Estimates, from a fitted model

Columns: ML-estimated polycrystalline shear modulus [GPa]; ML-estimated bulk modulus [GPa]; ML-estimated thermal conductivity [W/m·K]; ML-estimated volume per atom [Å³]
AlSiMo: 123 175 13.5 14.27
SNi₂B₂C: 91 178 21.8 9.67
Sc₃Si₂ (P4/mbm, No. 127): 69 94 5.4 19.24
Ca₆Ti₃Ge₇PbO₂₇: 34.7 106 1.61 12.67
YRh3B0.59C0.41: 81 192 20.0 14.22
SrNi(CO₃)₂: 42.0 91 3.42 11.15
Mn₂.₄₃Fe₀.₄₇Cd₀.₁₂Al₁.₉₈Ge₁.₃₂Si₁.₆₈O₁₂: 78 163 3.08 10.34
YFeRh: 39.5 122 13.7 17.35
Be₅Ni: 107 137 81 8.22
Ho0.98Pr0.02: 26.2 41.1 9.3 31.2
NaHgF₃: 16.1 55 1.37 14.33
Zn(SbF6)2: 18.3 24.0 1.93 13.62
LiAlCu2: 43.6 90 146 12.83
DyNbAs4: 67 116 4.87 19.52
Pm-3m RbPbF3: 14.6 36.5 1.16 21.1
Ag₀.₈In₀.₂: 22.7 91 132 17.70